Surrogate-model predictions

Compound & Space group & Case & Functional & Remark & Result \\
\hline
MgO & Fm-3m & Se migration by the vacancy mechanism, rock-salt, on O's site, paired with a vacancy of O, charge 0 & ML-estimated DFT-HSE06 & - & migration barrier 4.95 eV \\
monoclinic hafnia & P2₁/c, monoclinic & pair made of Mo incorporated on the Hf sublattice and S incorporated on the O sublattice & surrogate DFT-HSE06 & - & Eb (Mo(Hf)²⁺ + S(O)⁶⁺ → (Mo(Hf)–S(O))⁸⁺, isolated defects minus complex) -2.34 eV \\
gallium(III) nitride & - & pair made of In incorporated on the Ga sublattice and a N monovacancy & surrogate DFT-HSE06 & - & Eb (In(Ga)⁰ + V(N)²⁺ → (In(Ga)–V(N))²⁺, isolated defects minus complex) 0.39 eV \\
wurtzite AlN & P63mc & Mg on Al's site next to Sc on Al's site & ML-predicted DFT-HSE06 & shallow levels aren't counted & transition level ε(0/-) measured from the VBM 0.72 eV \\
cubic yttria & Ia3̄, cubic & pair made of Ca incorporated on the Y sublattice and Be at an interstitial site & ML-DFT-HSE06 & shallow levels aren't counted & transition level ε(2+/+) measured from the VBM 0.07 eV \\
alpha-stannous oxide & P4/nmm, tetragonal & pair made of P incorporated on the O sublattice and the O self-interstitial & estimated DFT-HSE06 & - & Eb (P(O)⁻ + Oᵢ⁰ + h⁺ → (P(O)–Oᵢ)⁰, isolated defects minus complex) 0.84 eV \\
wurtzite beryllia & P6₃mc, hexagonal & pair made of Y incorporated on the Be sublattice and Y incorporated on the Be sublattice & ML-DFT-HSE06 & shallow levels aren't counted & transition level ε(0/2-) measured from the VBM 8.52 eV \\
gallium(III) arsenide & - & Pd interstitial migration, neutral charge state & ML-estimated DFT-r2SCAN & - & migration barrier 0.33 eV \\